ML estimates for materials that may not exist (not calculations):

Calculations on orthorhombic As1 O4 Sb1 [No. 62] with ML-r2SCAN+rVV10 (remark: without LO-TO splitting) yield an ω_max(Γ) of 934 cm-1.

With ML-r2SCAN+U, we obtain for orthorhombic O4 Pd1 Ti1 Zn1 [No. 74] (remark: without LO-TO splitting) an ω_max(Γ) of 668 cm-1.

Calculations on RbFe(SeO4)2 [P-3] with ML-r2SCAN+U and HSE06 yield a static dielectric constant of 8.0.

Calculations on Pb(111) deposited on Hf-terminated SrHfO3(101) (orthorhombic perovskite type) with ML-r2SCAN+rVV10 with HSE06 band edges yield a barrier height ΦBn of 2.59 eV.

With ML-r2SCAN+D3, we obtain for amorphous AlSiTeS (atomic ratio Al:Si:Te:S = 5:14:23:58) (remark: a learned potential made the glass) a predicted bandgap energy with band tails omitted of 1.51 eV.

Calculations on tetragonal Al5 Cs1 Sb4 Te2 [No. 119] with ML-r²SCAN yield a heat of formation of -0.47 eV atom⁻¹.

With ML-HSE06, we obtain for a niobium-on-thulium antisite defect in hexagonal Mo1 Nb3 S8 Tm1 [No. 194] (remark: further charges may be stable; 4f levels left out) a (+/0) donor level above the valence band of 0.32 eV.

With ML-r²SCAN, we obtain for monoclinic Ga5 Nb3 O11 Ru1 [No. 15] a heat of formation of -2.06 eV atom⁻¹.

With ML-r²SCAN, we obtain for monoclinic B2 Ca3 S6 [No. 15] a static dielectric constant of 11.1.

Calculations on an Au(111) contact to AlN(11-20) with ML-r2SCAN+rVV10 with HSE06 band edges (remark: this method failed a lab check) yield a barrier height ΦBn of 3.14 eV.

With ML-r²SCAN, we obtain for BaPa2O6 [C2/m] a r2SCAN-calculated ε_inf of 4.19.

Calculations on BaVF4 [Cmc21] with ML-GW (G0W0 from r2SCAN) yield a predicted bandgap energy of 4.41 eV.

Calculations on the (331) face of full-Heusler SiVRu2 with ML-PBEsol yield an electron work function of 4.54 eV.

Calculations on Se migration by the interstitial mechanism in YCuSe2 [P21/c] (path: the easiest) with ML-r2SCAN+rVV10 on a learned potential's paths yield a migration barrier of 0.40 eV.

With ML-HSE06, we obtain for monoclinic Br6 La1 Tl1 [No. 14] a predicted bandgap energy of 2.12 eV.

With ML-HSE06, we obtain for cubic Ge1 Li1 Sb1 Te3 [No. 195] a predicted bandgap energy of 1.15 eV.

Calculations on the (011) face of orthorhombic C1 O5 Sr3 [No. 62] with ML-r²SCAN yield a surface formation energy of 0.79 J m⁻².

With ML-HSE06 on a learned potential's paths, we obtain for Cd migration by the vacancy mechanism in CdV2O6 [C2/m] (charge: 2, path: the easiest) a migration barrier of 0.89 eV.

Calculations on the interface of In0.375Ga0.625As0.8125Sb0.1875 with InAlAs (37.5% In), (001) orientation, at the in-plane lattice constant of GaAs0.4375P0.5625 with ML-HSE06+SOC (remark: this method failed a lab check) yield a valence band lineup (In0.375Ga0.625As0.8125Sb0.1875 measured from In0.375Al0.625As) of 0.66 eV.

Calculations on the (0001) face of rhombohedral Cr1 Ir1 O3 [No. 148] with ML-r²SCAN yield a surface formation energy of 1.48 J m⁻².

With ML-r²SCAN, we obtain for the (115) surface of WMnIr2 [P4/mmm] an electron work function of 4.91 eV.

With ML-r2SCAN+rVV10, we obtain for the (110) face of tetragonal Cu2 S4 Tb1 Y1 [No. 122] (remark: 4f levels left out) an IP of 5.10 eV.

Calculations on the interface of In0.625Al0.25Ga0.125P with AlGaAs (12.5% Al), (001) orientation, at the in-plane lattice constant of GaAs with ML-HSE06+SOC (remark: this method failed a lab check) yield a conduction band lineup (Al0.125Ga0.875As measured from In0.625Al0.25Ga0.125P) of -0.16 eV.

Calculations on an aluminum-on-cadmium substitution in trigonal Cd1 O8 Zn7 [No. 156] (under the most favorable growth conditions for the defect) with ML-r2SCAN with HSE06 band edges (remark: further charges may be stable) yield a defect formation energy with EF halfway between the VBM and CBM of -1.26 eV.